{"compound": "Na2DyReO6(0 1 2)", "space_group": "P2_1/c", "system": "from the bulk band edges", "method": "ML-HSE06 hybrid DFT", "remark": "4f levels left out", "E_vac − E_VBM [eV]": 7.47}
{"compound": "manganous oxide (MnO)", "space_group": "Fm-3m", "system": "(1 1 0) slab, from the bulk band edges", "method": "ML-r2SCAN+U", "E_vac − E_VBM [eV]": 4.45}
{"compound": "ZnH2P2O7(1 1 0)", "space_group": "C2/c", "system": "from the bulk band edges", "method": "ML-r2SCAN meta-GGA", "E_vac − E_VBM [eV]": 8.46}
{"compound": "WGe2O6(1 1 -1)", "space_group": "C2/c", "system": "from the bulk band edges", "method": "ML-HSE06 hybrid DFT", "E_vac − E_VBM [eV]": 6.76}
{"compound": "Zn3GaN3(1 1 -1)", "space_group": "Cm", "system": "from the bulk band edges", "method": "ML-HSE06 hybrid DFT", "E_vac − E_VBM [eV]": 5.01}
{"compound": "Rb3Ho(AsO4)2(01-11)", "space_group": "P-3m1", "system": "from the bulk band edges", "method": "ML-HSE06 hybrid DFT", "remark": "4f levels left out", "E_vac − E_VBM [eV]": 6.29}
{"compound": "PbSrMn2O6(10-10)", "space_group": "P6_3/mmc", "system": "from the bulk band edges", "method": "ML-r2SCAN+U", "E_vac − E_VBM [eV]": 4.69}
{"compound": "ordered Sr0.5Ca0.5F3(10-14)", "space_group": "R-3", "system": "from the bulk band edges", "method": "ML-r2SCAN+U", "E_vac − E_VBM [eV]": 9.19}
{"compound": "In2Ti2O7", "space_group": "C2/m", "system": "(001) surface, from the bulk band edges", "method": "ML-r2SCAN meta-GGA", "E_vac − E_VBM [eV]": 7.81}
{"compound": "Cs5Y2H11", "space_group": "Pa-3", "system": "(100) surface, from the bulk band edges", "method": "ML-HSE06 hybrid DFT", "E_vac − E_VBM [eV]": 4.26}
{"compound": "NaLi2Ni(CO3)(PO4)", "space_group": "P21", "system": "(10-3) surface, from the bulk band edges", "method": "ML-HSE06 hybrid DFT", "E_vac − E_VBM [eV]": 7.10}
{"compound": "magnesium selenite (MgSeO3)", "space_group": "C2/c", "system": "(1 0 0) slab, from the bulk band edges", "method": "ML-r2SCAN+rVV10", "E_vac − E_VBM [eV]": 6.56}
{"compound": "Ni2Te3O8", "space_group": "C2/c", "system": "(001) surface, from the bulk band edges", "method": "ML-HSE06 hybrid DFT", "E_vac − E_VBM [eV]": 6.29}
{"compound": "K4CdGeF8(0001)", "space_group": "R-3", "system": "from the bulk band edges", "method": "ML-HSE06 hybrid DFT", "E_vac − E_VBM [eV]": 5.40}
{"compound": "Co2O3", "space_group": "Pna21", "system": "(010) surface, from the bulk band edges", "method": "ML-r2SCAN+U", "E_vac − E_VBM [eV]": 7.17}
{"compound": "ordered Mg0.5Zn0.5BeO2(0 0 1)", "space_group": "I222", "system": "from the bulk band edges", "method": "ML-HSE06 hybrid DFT", "E_vac − E_VBM [eV]": 7.17}